compound, symmetry, system, functional, remark, result
Ba8Hf3Sb4O24, "Pm-3m, #221", -, ML-r2SCAN meta-GGA, -, predicted band gap Eg 3.86 eV
YSc0.25Ga0.75O3/LaGa0.25Al0.75O3 heterostructure on YGa0.75Sc0.25O3(001), -, -, an ML model of a dielectric-dependent hybrid with spin–orbit coupling, this method failed a lab check, valence-band offset (YGa0.75Sc0.25O3 minus LaAl0.75Ga0.25O3) -0.16 eV
Y2CrSnTe8Pt4, "P3m1, #156", -, ML-r²SCAN+rVV10, -, bulk modulus 58 GPa
ZrCeS6, "Pm, #6", -, ML-r²SCAN+rVV10, without LO-TO splitting, highest phonon wavenumber at q = 0 (without LO–TO splitting) 538 cm-1
Mg13Zn11N12, "P1, #1", (100) surface plane, ML-r2SCAN meta-GGA, -, γ_surf 0.92 J m⁻²
4H-SiC(0001) with a Mo overlayer, -, -, ML-r2SCAN meta-GGA, -, interfacial energy per unit area (γ_int) 1.86 J m⁻²
CaC6, "P63/mmc, #194", (20-21) surface plane, ML-r2SCAN meta-GGA, -, vacuum work function 3.08 eV
Cu3BO3, "R-3c, #167", -, ML-r2SCAN meta-GGA, -, predicted band gap Eg 1.07 eV